1. La8Y12Ag2Sb3Se15 (space group I4/mmm): ML-r2SCAN+rVV10 rigidity modulus 38.5 GPa
2. junction between Al0.0625In0.9375As and Al0.6875In0.3125As grown on CdSe(110): ML-HSE06 + spin-orbit coupling (remark: this method failed a lab check) valence band lineup (first layer measured from the second layer) 0.11 eV
3. a-TaHfZnGaOx (Ta:Hf:Zn:Ga = 37:31:16:16): ML-r2SCAN+rVV10 (remark: a learned potential made the glass) mass density (ρ) 7.77 g/cm3
4. SnSc on amorphous Al2O3: ML-r²SCAN (remark: a learned potential made the glass; this method failed a lab check) effective gate work function φm,eff 3.58 eV